Approximate values: calculated results with some random noise added.

According to approximate HSE06, the charge-state transition level (−1/−3) referenced to the VBM for substitutional aluminum on the zirconium site next to substitutional magnesium on the zirconium site (Al_{Zr}–Mg_{Zr}) in monoclinic ZrO₂ (remark: the host may rearrange around Al_Zr–Mg_Zr(-1)) equals 2.22 eV.
Entry for a vacancy on the boron sublattice next to a hydrogen interstitial defect (V_{B}–Hᵢ) in BN (F-43m, No. 216): approximate HSE06 charge-state transition level (0/−1) referenced to the VBM = 1.9 eV.
Going by approximate r2SCAN, the charge-state transition level (+1/0) referenced to the VBM for substitutional lanthanum on the hafnium site next to substitutional phosphorus on the silicon site (La_{Hf}–P_{Si}) in zircon-type HfSiO₄ should be about -0.45 eV.
In this work, the charge-state transition level (+1/0) referenced to the VBM for substitutional carbon on the nitrogen site (C_{N}) in BN (F-43m, No. 216) at the approximate HSE06 level is 0.72 eV.
For substitutional hafnium on the silicon site next to substitutional sulfur on the oxygen site (Hf_{Si}–S_{O}) in alpha-quartz SiO₂ (P3₂21, No. 154) (remark: some electrons of Hf_Si–S_O(-2) may be the host's own; the host may rearrange around Hf_Si–S_O(-2)), we find the approximate r2SCAN charge-state transition level (0/−2) referenced to the VBM to be 5.71 eV.
With approximate r2SCAN, the charge-state transition level (+1/0) referenced to the VBM for antisite gallium on the arsenic sublattice next to substitutional zinc on the gallium site (Ga_{As}–Zn_{Ga}) in GaAs is about -0.32 eV.
The entry for substitutional boron on the silicon site next to a vacancy on the silicon sublattice (B_{Si}–V_{Si}) in zinc-blende Si₀.₅Ge₀.₅ (ordered alloy structure) (remark: B_Si–v_Si can rearrange into a lower defect) records the approximate r2SCAN charge-state transition level (0/−1) referenced to the VBM as about 0.56 eV.
Checked the approximate r2SCAN charge-state transition level (0/−1) referenced to the VBM for substitutional beryllium on the gallium site next to substitutional lithium on the gallium site (Be_{Ga}–Li_{Ga}) in monoclinic Ga₂O₃ and got 0.70 eV.
Applied to tin on a lattice site next to a hydrogen interstitial defect (Sn_{C}–Hᵢ) in C (Fd-3m, No. 227), approximate r2SCAN gives the charge-state transition level (0/−1) referenced to the VBM as 2.83 eV.
Turning to C on Ga's site next to C on Ga's site in wurtzite GaN (P63mc), the approximate HSE06 charge-state transition level (+2/+1) referenced to the VBM amounts to 2.5 eV.
